ML estimates for known or invented materials (not simulated directly)

| Compound | Symmetry | System | Method | Energy to exchange two nearby atoms [eV] |
|---|---|---|---|---|
| YScS3 | C2/c | Y and Sc on each other's sites, charge: 0 | ML-r2SCAN | 0.18 |
| Nb3Mg | P42212 | Nb and Mg on each other's sites, charge: 0 | ML-r2SCAN | 0.68 |
| calcium metatantalate (CaTa$_{2}$O$_{6}$) | P-31m | (Ca_Ta + Ta_Ca) defect complex, charge: 0 | ML-r2SCAN | 3.93 |
| iron(II) fluoride (FeF$_{2}$) | Pbcn | (Fe_F + F_Fe) defect complex, charge: 0 | ML-r2SCAN+U | 5.99 |